According to ML-DFT-r2SCAN, amorphous SiBaOx (Si:Ba = 90:10) (remark: a learned potential made the glass) has a DC dielectric constant of 5.07.
According to ML-DFT-r2SCAN, amorphous Hf₀.₇₁Lu₀.₂₉Ox (remark: a learned potential made the glass) has a DC dielectric constant of 17.9.
At the ML-DFT-r2SCAN level, amorphous Te59Al35Ti6 oxide (remark: a learned potential made the glass) shows a DC dielectric constant of 14.3.
At the ML-DFT-r2SCAN level, amorphous Ga–Ti–Se (60 at.% Ga, 11 at.% Ti and 29 at.% Se) (remark: a learned potential made the glass) shows a DC dielectric constant of 19.5.
According to ML-DFT-r2SCAN, amorphous titanium silicon zirconium oxide (Si/(Ti+Si+Zr) = 0.34, Zr/(Ti+Si+Zr) = 0.08) (remark: a learned potential made the glass) has a DC dielectric constant of 14.2.
At the ML-DFT-r2SCAN level, amorphous Ta54W43Si3 oxynitride with 50% N (remark: a learned potential made the glass) shows a DC dielectric constant of 21.4.
According to ML-DFT-r2SCAN, amorphous Al32Se33Te35 (remark: a learned potential made the glass) has a DC dielectric constant of 12.2.
According to ML-DFT-r2SCAN, amorphous Ti69Ni31 oxide (remark: a learned potential made the glass) has a DC dielectric constant of 26.5.
According to ML-DFT-r2SCAN, amorphous Ta71Si23Te6 oxide (remark: a learned potential made the glass) has a DC dielectric constant of 13.6.
At the ML-DFT-r2SCAN level, amorphous In79Sn13Hf8 oxide (remark: a learned potential made the glass) shows a DC dielectric constant of 16.5.
According to ML-DFT-r2SCAN, amorphous Ta73Ge19Co8 oxide (remark: a learned potential made the glass) has a DC dielectric constant of 15.5.
At the ML-DFT-r2SCAN level, amorphous Sc₀.₆₅Zr₀.₃₅Ox (remark: a learned potential made the glass) shows a DC dielectric constant of 22.0.